- TaMoN–Ga₂AsP (110) interface: ML-r²SCAN with HSE06 band edges (remark: this method failed a lab check) n-SBH 1.02 eV
- IrSn2 on Si(001), with segregated Au: ML-r²SCAN with HSE06 band edges (remark: this method failed a lab check) n-SBH 0.68 eV
- ScPd₃–CdS (0001) interface: ML-r²SCAN with HSE06 band edges (remark: this method failed a lab check) n-SBH -0.14 eV
- HfSn–6H-SiC (0001) interface: ML-r²SCAN with HSE06 band edges (remark: this method failed a lab check) n-SBH 0.70 eV
- Mg2La on InAs(110): ML-r²SCAN with HSE06 band edges (remark: this method failed a lab check) n-SBH -0.55 eV
- ZrNi₂Ga–ZnS (110) interface: ML-r²SCAN with HSE06 band edges (remark: this method failed a lab check) n-SBH 1.23 eV
- Ni₄B₃–ZnO (0001) interface: ML-r²SCAN with HSE06 band edges (remark: this method failed a lab check) n-SBH -0.31 eV
- PdSn3 on Ge(111): ML-r²SCAN with HSE06 band edges (remark: this method failed a lab check) n-SBH 0.68 eV
- CaGe on 6H-SiC(0001): ML-r²SCAN with HSE06 band edges (remark: this method failed a lab check) n-SBH 0.62 eV
- Ru2P on Si(001), with segregated Pt: ML-r²SCAN with HSE06 band edges (remark: this method failed a lab check) n-SBH 0.64 eV
- Nb₄N₅–β-Ga₂O₃ (100) interface: ML-r²SCAN with HSE06 band edges (remark: this method failed a lab check) n-SBH 0.30 eV
- Zr₂Si–β-Ga₂O₃ (100) interface: ML-r²SCAN with HSE06 band edges (remark: this method failed a lab check) n-SBH 0.12 eV
- LuB2 on Si(001): ML-r²SCAN with HSE06 band edges (remark: this method failed a lab check) n-SBH 0.30 eV
- CoSn₂–Si (110) interface, with Bi segregation: ML-r²SCAN with HSE06 band edges (remark: this method failed a lab check) n-SBH 0.45 eV
- YCo5 on GaN(000-1): ML-r²SCAN with HSE06 band edges (remark: this method failed a lab check) n-SBH 0.85 eV
- MgB₂–O-terminated diamond (100) interface: ML-r²SCAN with HSE06 band edges (remark: this method failed a lab check) n-SBH 3.75 eV